Output of a DFT surrogate for known or invented materials (not calculations).

We ran ML-r2SCAN+rVV10 with HSE06 band edges on the Cu (001)/rhombohedral trifluoride-structured AlF₃ (101̄0) interface and found that its electron barrier is 2.31 eV.

We ran ML-r2SCAN meta-GGA on Ce2N3 [P-3m1] and found that its shear modulus is 62 GPa.

We ran ML-r2SCAN+rVV10 on Sn₃HfO₈ [Pmma] and found that its predicted band gap is 2.22 eV.

When barium vacancy diffusion in CrBaO₄ [I4₁/a] (ion charge: 2, path: the easiest) is calculated with ML-HSE06 on a learned potential's paths, the migration barrier is 1.65 eV.

We ran ML-HSE06 with spin–orbit coupling on the interface of In₀.₁₈₇₅Al₀.₁₂₅Ga₀.₆₈₇₅As with In₀.₁₂₅Al₀.₁₈₇₅Ga₀.₆₈₇₅As₀.₈₁₂₅P₀.₁₈₇₅ grown on GaAs(110) (remark: this method failed a lab check) and found that its electron barrier from the first layer into the second is 0.17 eV.

We ran ML-r2SCAN meta-GGA on Ca₇Sr₂Ba₃ [P2/m] and found that its plasma frequency is 1.49 eV.

When VS(112̄0) surface [P6̄m2] is calculated with ML-DFT-LDA, the work function is 4.31 eV.

We ran ML-r2SCAN+rVV10 on Pnma LaGaO₃ (110)/C2/m Pt₃Si (110) (remark: this method failed a lab check) and found that its work of separation is 1.82 J/m².

We ran ML-r2SCAN meta-GGA on neutral V_Si in MgLi₂SiSe₄ [I4̄] (Si-rich) and found that its formation energy is 4.28 eV.

We ran ML-r2SCAN+rVV10 on the (10-2) surface of Zn2PbS2Br2 [P21/c] and found that its surface energy is 0.34 J/m2.

When the interface of AlSb with Si₀.₄₆₈₇₅Ge₀.₄₃₇₅Sn₀.₀₉₃₇₅ grown on Ge(110) is calculated with ML-HSE06 with spin–orbit coupling (remark: this method failed a lab check), the hole barrier from the first layer into the second is 0.30 eV.

We ran ML-r2SCAN+rVV10 with HSE06 band edges on F4̄3m InAs (110) deposited on P4₂/mnm GeO₂ (100), fit 3 and found that its valence offset (film less substrate) is 3.20 eV.